At the ML-r²SCAN+U+rVV10 and HSE06 level, monoclinic FeGe2F6 (C2, monoclinic) shows a static dielectric constant ε0 of 8. According to ML-r²SCANh, tetragonal NaAgO (I4/mmm, tetragonal) has a high-frequency dielectric constant of 3.8.